Surrogate-model predictions

formula & theory & remark & work of separation [J/m²] \\
\hline
film of Ccce AuSn$_{4}$(001) on Fm$\bar{3}$m ThN(111) & ML-estimated r²SCAN+rVV10 & - & 2.26 \\
film of P6$_{3}$/mmc Re(10$\bar{1}$0) on Cmcm Fe$_{3}$Al$_{2}$Si$_{4}$(021) & ML-estimated r²SCAN+rVV10 & - & 4.74 \\
film of Fm$\bar{3}$m Cu(110) on I$\bar{4}$2d CuAlTe$_{2}$(103) & ML-estimated r²SCAN+rVV10 & this method failed a lab check: work of separation & 1.73 \\
Cmcm Pd3S(110) on Fm-3m BaF2(111) & ML-estimated r²SCAN+rVV10 & this method failed a lab check: work of separation & 0.46 \\
film of P6$_{3}$/mmc Co(10$\bar{1}$0) on P$\bar{6}$m2 WC(11$\bar{2}$0) & ML-estimated r²SCAN+rVV10 & - & 4.48 \\
film of Fm$\bar{3}$m NdS(100) on Fm$\bar{3}$m Ag(100) & ML-estimated r²SCAN+rVV10 & - & 1.29 \\
film of Pm$\bar{3}$n V$_{3}$Sn(100) on P6$_{3}$mc CdS(11$\bar{2}$0) & ML-estimated r²SCAN+rVV10 & this method failed a lab check: work of separation & 1.87 \\
film of Pm$\bar{3}$m TbZn(100) on Fd$\bar{3}$m LaRu$_{2}$(100) & ML-estimated r²SCAN+rVV10 & - & 3.47 \\
film of Fm$\bar{3}$m VH$_{2}$(111) on Pnma SrCaGe(100) & ML-estimated r²SCAN+rVV10 & this method failed a lab check: work of separation & 0.86 \\
film of R$\bar{3}$c IrF$_{3}$(10$\bar{1}$4) on I$\bar{4}$2d CuInSe$_{2}$(110) & ML-estimated r²SCAN+rVV10 & - & 1.88 \\
Pm-3m SrTiO3(110) on Fm-3m CaF2(110) & ML-estimated r²SCAN+rVV10 & - & 0.92 \\
film of P$\bar{4}$2$_{1}$m BaSe$_{3}$(101) on R$\bar{3}$m TlBiS$_{2}$(0001) & ML-estimated r²SCAN+rVV10 & - & 0.43 \\
Au(001)–Sr-ended SrZrO$_{3}$(101) (orthorhombic perovskite type) interface & ML-estimated r²SCAN+rVV10 & this method failed a lab check: a work of adhesion's change between two substrates & 0.92 \\
film of R$\bar{3}$m CuInO$_{2}$(11$\bar{2}$0) on P4mm BaTiO$_{3}$(110) & ML-estimated r²SCAN+rVV10 & - & 1.46 \\
film of P6$_{3}$/mmc Ta$_{3}$AlC$_{2}$(0001) on P$\bar{4}$m2 Ga$_{2}$AsP(001) [zincblende (100)] & ML-estimated r²SCAN+rVV10 & this method failed a lab check: work of separation & 2.87 \\
film of Fm$\bar{3}$m PaAs(100) on P$\bar{6}$m2 WC(11$\bar{2}$0) & ML-estimated r²SCAN+rVV10 & - & 3.28 \\
film of Im$\bar{3}$m Li(110) on P2/c ScNbO$_{4}$(110) & ML-estimated r²SCAN+rVV10 & this method failed a lab check: work of separation & 1.62 \\
film of Fm$\bar{3}$m NaBr(100) on Fm$\bar{3}$m PbS(110) & ML-estimated r²SCAN+rVV10 & - & 0.36 \\
film of Pm$\bar{3}$m MgAg(100) on I$\bar{4}$2d CaGeN$_{2}$(001) & ML-estimated r²SCAN+rVV10 & this method failed a lab check: work of separation & 1.7 \\
film of P4$_{2}$/mnm MgSb$_{2}$O$_{6}$(100) on Pn$\bar{3}$m Ag$_{2}$O(100) & ML-estimated r²SCAN+rVV10 & - & 1.65 \\
C2/m CoGe(110) on Pnma NiGe(001) & ML-estimated r²SCAN+rVV10 & - & 2.91 \\
film of Pm$\bar{3}$m FeNi$_{3}$(111) on P6$_{3}$/mmc Sr(0001) & ML-estimated r²SCAN+rVV10 & - & 2.33 \\
film of P6$_{3}$/mmc Ti(0001) on Aem2 Ta$_{3}$S$_{2}$(010) & ML-estimated r²SCAN+rVV10 & - & 2.6 \\
Ni(111)–Ti-ended Ti$_{3}$SiC$_{2}$(0001) (312 MAX type) interface & ML-estimated r²SCAN+rVV10 & this method has passed no lab check, and failed one on pairs that react & 5.35 \\
I4/mmm TiAl3(101) on P-421c Pd4S(001) & ML-estimated r²SCAN+rVV10 & - & 4.87 \\
Pm-3m Pd3Sn(111) on P-3m1 PtSe2(0001) & ML-estimated r²SCAN+rVV10 & - & 1.14 \\
film of P$\bar{6}$2m TaN(10$\bar{1}$1) on P4/mmm TlAlF$_{4}$(001) & ML-estimated r²SCAN+rVV10 & this method failed a lab check: work of separation & 0.5 \\
film of Pm$\bar{3}$m Pd$_{3}$Sn(111) on Cmcm NiB(110) & ML-estimated r²SCAN+rVV10 & - & 2.86 \\
film of Fm$\bar{3}$m Pt(100) on I$\bar{4}$2m Cu$_{2}$ZnGeSe$_{4}$(101) & ML-estimated r²SCAN+rVV10 & this method failed a lab check: work of separation & 2.52 \\
Hf(0001) on Ti-ended Ti2SC(0001) (211 MAX structure) & ML-estimated r²SCAN+rVV10 & this method has passed no lab check, and failed one on pairs that react & 3.87 \\
film of P6$_{3}$/mmc WSe$_{2}$(0001) on R$\bar{3}$m CdCl$_{2}$(0001) & ML-estimated r²SCAN+rVV10 & - & 0.23 \\
film of Pm$\bar{3}$m PdCu$_{3}$(100) on Fm$\bar{3}$m PaAs(100) & ML-estimated r²SCAN+rVV10 & - & 2.87 \\